Machine-learning estimates, not calculations

According to ML-predicted HSE06, a vacancy of O next to interstitial Li in monoclinic HfO2 [P21/c] has an association energy (isolated defects minus complex) for Fermi energy at the conduction band edge of 1.19 eV.